Estimated by a model fitted to DFT

estimated r2SCAN run on SiC, +2 state of interstitially diffusing Ta, 3C finished: energy barrier for diffusion (excluding formation) = 1.83 eV